Machine-learning estimates, not calculations

- Pm-3m ThTe(110) on Fd-3m ZrMo2(100): estimated r2SCAN+rVV10 work of separation 2.9 J/m^2
- KCl (100) [Fm3̄m]/Bi₁₂SiO₂₀ (100) [I23] interface: estimated r2SCAN+rVV10 work of separation 0.4 J/m^2
- Ti₃Se₄ (101̄0) [P6₃/m]/SrCu₂O₂ (100) [I4₁/amd] interface: estimated r2SCAN+rVV10 (remark: this method failed a lab check: work of separation) work of separation 1.5 J/m^2
- TiAl (110) [P4/mmm]/SmRh (110) [Pm3̄m] interface: estimated r2SCAN+rVV10 work of separation 2.9 J/m^2
- C2/m Ni3Sn4(001) on Immm CsO(010): estimated r2SCAN+rVV10 (remark: this method failed a lab check: work of separation) work of separation 0.6 J/m^2
- Ti₂AlC (0001) [P6₃/mmc]/PbO (100) [Pbcm] interface: estimated r2SCAN+rVV10 (remark: this method failed a lab check: work of separation) work of separation 1.5 J/m^2
- Fd-3m LaRu2(110) on Im-3m Ir3Ge7(110): estimated r2SCAN+rVV10 work of separation 3.3 J/m^2
- Ni₃Si (100) [Pm3̄m]/Ga₂AsP (001) [P4̄m2] [zincblende (100)] interface: estimated r2SCAN+rVV10 (remark: this method failed a lab check: work of separation) work of separation 3.3 J/m^2
- interface between Re (0001) and Mo-ended Mo₃Si (110): estimated r2SCAN+rVV10 (remark: this method has passed no lab check, and failed one on pairs that react) work of separation 5.1 J/m^2
- P63/mmc Os(0001) on Cmc21 Si2N2O(110): estimated r2SCAN+rVV10 (remark: this method failed a lab check: work of separation) work of separation 2.4 J/m^2
- Fm-3m ZrO2(111) on P-3m1 CaCd2P2(0001): estimated r2SCAN+rVV10 work of separation 0.7 J/m^2
- Im-3m Mo(100) on P42/mnm CrO2(100): estimated r2SCAN+rVV10 work of separation 3.2 J/m^2
- Ti₃AlC (100) [Pm3̄m]/MoC (112̄0) [P6̄m2] interface: estimated r2SCAN+rVV10 work of separation 4.2 J/m^2
- Au (110) [Fm3̄m]/CdGeAs₂ (100) [I4̄2d] interface: estimated r2SCAN+rVV10 (remark: this method failed a lab check: work of separation) work of separation 1.6 J/m^2
- ZrB₂ (101̄1) [P6/mmm]/PtIn₂ (110) [Fm3̄m] interface: estimated r2SCAN+rVV10 work of separation 2.4 J/m^2
- Pnma SrCaGe(100) on P-31m CaSb2O6(11-20): estimated r2SCAN+rVV10 work of separation 2.1 J/m^2
- Pm-3m VTc(110) on P21/c As2Se3(010): estimated r2SCAN+rVV10 (remark: this method failed a lab check: work of separation) work of separation 2.4 J/m^2
- Pt₃Ge₂ (100) [Pnma]/Co (100) [Fm3̄m] interface: estimated r2SCAN+rVV10 work of separation 3.6 J/m^2
- LiGa (111) [Fd3̄m]/PrHg (110) [Pm3̄m] interface: estimated r2SCAN+rVV10 work of separation 1.3 J/m^2
- YSi (001) [Cmcm]/HfO₂ (101̄) [P2₁/c] interface: estimated r2SCAN+rVV10 (remark: this method failed a lab check: work of separation) work of separation 1.6 J/m^2
- Fd-3m ZnRh2O4(110) on F-43m CdS(110): estimated r2SCAN+rVV10 work of separation 1.9 J/m^2
- R-3m LaCuO2(01-12) on P-3m1 BaMg2Bi2(10-11): estimated r2SCAN+rVV10 work of separation 0.8 J/m^2
- Cu₂ZnGeS₄ (001) [I4̄2m]/GaP (100) [F4̄3m] interface: estimated r2SCAN+rVV10 work of separation 1.9 J/m^2
- Ni₃P (101) [I4̄]/Au (111) [Fm3̄m] interface: estimated r2SCAN+rVV10 work of separation 2.4 J/m^2
- interface between Sr (001) and Y₂SiO₅ (001): estimated r2SCAN+rVV10 (remark: this method failed a lab check: a work of adhesion's change between two substrates) work of separation 1 J/m^2
- Pm-3m HoMg(100) on F-43m CdS(110): estimated r2SCAN+rVV10 (remark: this method failed a lab check: work of separation) work of separation 2.3 J/m^2
- P6222 TaGe2(10-10) on Im-3m Li(100): estimated r2SCAN+rVV10 work of separation 2.1 J/m^2
- Cu₃Al (001) [Pmmn]/TlAlF₄ (001) [P4/mmm] interface: estimated r2SCAN+rVV10 (remark: this method failed a lab check: work of separation) work of separation 0.4 J/m^2
- P-43m Cu3NbSe4(100) on I-42m Cu2CdGeSe4(001): estimated r2SCAN+rVV10 work of separation 0.8 J/m^2
- Fm-3m LaS(100) on P63/mcm Hf5Ge3(10-10): estimated r2SCAN+rVV10 work of separation 2 J/m^2
- I41md NbAs(001) on Cmcm ZrGe2(010): estimated r2SCAN+rVV10 work of separation 4.4 J/m^2
- TbHg (110) [Pm3̄m]/Ni₂Ge (100) [Pnma] interface: estimated r2SCAN+rVV10 work of separation 2.7 J/m^2